Output of a DFT surrogate for possibly hypothetical materials (not first-principles results).

According to ML-r2SCAN+rVV10, C5H5Br2N (Pca21) has an effective mass of holes of 4.4 m0.

At the ML-r2SCAN+rVV10 level, CsFr2HgBr5 (I4/mcm) shows an effective mass of holes of 2.46 m0.

According to ML-r2SCAN+rVV10, ordered Sr3Sb0.5P1.5 (P21/m) has an effective mass of holes of 1.02 m0.

According to ML-r²SCAN, Cs3CaH5 (Immm) has an effective mass of holes of 1.10 m0.

At the ML-r2SCAN+rVV10 level, Mg4Cd3TeSe6 (P-4m2) shows an effective mass of holes of 0.85 m0.

According to ML-r2SCAN+rVV10, C6H4O4 (P21/c) has an effective mass of holes of 4.0 m0.

At the ML-r2SCAN+U level, MgTaMn2O6 (P1) shows an effective mass of holes of 4.0 m0.

According to ML-r2SCAN+U, Mn6V3ZnNi2O16 (R3m) has an effective mass of holes of 6.1 m0.

At the ML-r2SCAN+rVV10 level, Ta2OTe4Br10 (P-1) shows an effective mass of holes of 2.60 m0.

According to ML-r²SCAN, Rb3Na2LiB6F24 (R-3) has an effective mass of holes of 40 m0.

According to ML-r2SCAN+rVV10, ThH2Cl2 (R-3m) has an effective mass of holes of 1.27 m0.

According to ML-r²SCAN, Zn3Cu6KrF26 (P312) has an effective mass of holes of 6.3 m0.